| compound | symmetry | system | functional | remark | result |
|---|---|---|---|---|---|
| In₆O₇ | P2₁/m | (102̄) slab, from the bulk band edges | ML-r2SCAN | - | VBM depth below vacuum 4.88 eV |
| ZnGeP₂(100) covered by ZnSiAs₂(100) | - | - | ML-r2SCAN+rVV10 with HSE06 band edges | - | valence band offset of ZnSiAs₂ with respect to ZnGeP₂ 0.16 eV |
| Be₃Li₄O₅ | C2 | (001) slab | ML-r2SCAN | - | surface formation energy 0.85 J/m^2 |
| amorphous P-doped ZrO₂ (12 cation % P) | - | - | ML-r2SCAN+rVV10 | a learned potential made the glass | Young modulus 124 GPa |
| hexagonal BN(0001) covered by KMgF₃(110) | - | - | ML-r2SCAN+rVV10 with HSE06 band edges | - | valence band offset of KMgF₃ with respect to BN -3.93 eV |
| Ni2Ag5Au4 | P2/m | - | ML-r2SCAN | - | ħω_p 5.01 eV |
| AuLi₂SbSe₄ | I4̄2m | T = 300 K | ML-r2SCAN | - | isotope-pure lattice thermal conductivity (LTC) 0.66 W/mK |
| Fm-3m ThO2(110) on Fm-3m NaBr(110), fit 2 | - | - | ML-r2SCAN+rVV10 with HSE06 band edges | - | valence band offset of ThO₂ with respect to NaBr -0.30 eV |
| Be2SnGeAs4 | I-4 | Co on Sn's site, in the growth that favours it most | ML-r2SCAN with HSE06 band edges | further charges may be stable | formation energy for E_F in the middle of the band gap 1.61 eV |
| Ca₃Ga₉Ge₂ | Immm | - | ML-r2SCAN | - | formation energy -0.35 eV atom⁻¹ |
| junction between AlAsSb (Sb fraction 0.6875) and InAs₀.₃₇₅P₀.₃₇₅Sb₀.₂₅, (001) orientation, at the in-plane lattice constant of AlSb | - | - | ML-HSE06 + SOC | this method failed a lab check | valence band offset of AlAs₀.₃₁₂₅Sb₀.₆₈₇₅ with respect to InAs₀.₃₇₅P₀.₃₇₅Sb₀.₂₅ -0.02 eV |
| a-Ba-Na-K-O (cation ratio Ba:Na:K = 61:22:17) | - | - | ML-r2SCAN+rVV10 | a learned potential made the glass | ΔE_f -2.29 eV atom⁻¹ |